Surrogate-model predictions

crystal; method; work of separation [J/m2]
cubic SrMg (111)/trigonal Ni2In3 (10-10); surrogate r2SCAN+rVV10; 2.1